compound & symmetry & functional & electron effective mass [electron masses] \\
\hline
Cs2Ca9S9BrCl & P4/mmm & ML-r2SCAN & 0.51 \\
NaGaTiCl6 & P-31c & ML-r2SCAN+rVV10 & 6.7 \\
Li₃Sc₄In₂Ag₃O₁₂ & P6₃/mmc, #194 & ML-r2SCAN+rVV10 & 0.65 \\
Sr2CeMoOsO9 & P-1 & ML-r2SCAN+U & 5.0 \\
LiTl2AlCl6 & Fm-3m & ML-r2SCAN & 0.53 \\
CsCdInCl6 & P312 & ML-r2SCAN+rVV10 & 0.72 \\
AlBF₄ & I4̄2m, #121 & ML-r2SCAN & 0.86 \\
NiZrSnO₆ & P312, #149 & ML-r2SCAN+U & 1.60 \\
K₇NaCe₄I₂₄ & P1̄, #2 & ML-r2SCAN+rVV10 & 48 \\
Ca₃Te₄W₃Se₈ & P3, #143 & ML-r2SCAN+rVV10 & 0.99 \\
LiYSe₂ & R3̄m, #166 & ML-r2SCAN & 0.47 \\
Rb₂PdRh₂Te₄ & Fmmm, #69 & ML-r2SCAN & 0.74 \\
LiAl(BH₄)₄ & Fddd, #70 & ML-r2SCAN & 1.13 \\
Tl2PdF3Cl & P42/m & ML-r2SCAN+rVV10 & 1.40 \\
Mg4CaO5 & C2/m & ML-HSE06 with spin-orbit coupling where it matters, over all directions & 0.41 \\
K4PSeBrCl12 & P21 & ML-r2SCAN+rVV10 & 2.25 \\
Mn2TiO4 & P43212 & ML-r2SCAN+U & 3.1 \\
RbGeSbSe₃ & P2₁/m, #11 & ML-r2SCAN+rVV10 & 0.33 \\
MgAg2F4 & C2/m & ML-r2SCAN & 0.56 \\
LiBi₂Se₃Cl & P2₁/m, #11 & ML-r2SCAN & 0.274 \\
La2Y3CrGaO12 & Pc & ML-r2SCAN, without spin-orbit coupling, over all directions & 12.0 \\
K6AuP3 & P21/m & ML-r2SCAN+rVV10 & 0.64 \\
ZrTeS4 & P2/m & ML-r2SCAN+rVV10 & 0.50 \\
Na₃Ca₃Bi₂P & P6̄2m, #189 & ML-r2SCAN+rVV10 & 0.190 \\